Estimates for ideal, clean interfaces

Within surrogate r²SCAN+rVV10, P63/mmc Ti(10-11) on Fddd InOF(100) (remark: this method failed a lab check: work of separation) is found to have a work of separation of 4.29 J/m².
Ru(10-10) on top of MgWO₄(110) was studied in surrogate r²SCAN+rVV10 (remark: this method failed a lab check: work of separation), where its work of separation equals 1.46 J/m².